ML-r²SCAN predicts that O34PtRu8Sr6Te (P312, No. 149) has a clamped-ion permittivity ε∞ computed with the r2SCAN functional of 5.60. ML-PBE0 gives Zr7Mo16SiO64 (C2/m) a high-frequency dielectric constant of 3.30. ML-HSE06 predicts that magnesium nitride chloride (Mg2NCl) (R-3m, No. 166) has a high-frequency dielectric constant of 4.00. ML-r²SCAN gives Br3NdSb (C2/m, No. 12) a clamped-ion permittivity ε∞ computed with the r2SCAN functional of 5.83. ML-r²SCAN predicts that Si6B7P7H36 (C2) has a clamped-ion permittivity ε∞ computed with the r2SCAN functional of 2.61. ML-r²SCAN+U and HSE06 gives Cu2HfO4 (P2_1/c, No. 14) a high-frequency dielectric constant of 4.79. ML-r²SCAN gives F6Fr2LiTl (I-42d, No. 122) a clamped-ion permittivity ε∞ computed with the r2SCAN functional of 2.54. ML-HSE06 predicts that Ca2CrF6 (P6_3/m, No. 176) has a high-frequency dielectric constant of 2.22. ML-r²SCAN predicts that BaMg2As2 (Fddd) has a clamped-ion permittivity ε∞ computed with the r2SCAN functional of 7.89. ML-HSE06 gives AlIrMgZr (F-43m, No. 216) a high-frequency dielectric constant of 16.8. ML-HSE06 predicts that B2BeCaO5 (C2, No. 5) has a high-frequency dielectric constant of 2.77. ML-HSE06 gives AlH4Li2NNa2 (Cmc2_1, No. 36) a high-frequency dielectric constant of 3.19. ML-HSE06 gives GaI4Na (Pnma, No. 62) a high-frequency dielectric constant of 3.66. ML-r²SCAN gives trirutile zinc tantalate a high-frequency dielectric constant of 5.00. ML-HSE06 predicts that BaCuSeF (P4/nmm) has a high-frequency dielectric constant of 5.03. ML-HSE06 predicts that CsAlZrS4 (I-4) has a high-frequency dielectric constant of 3.78.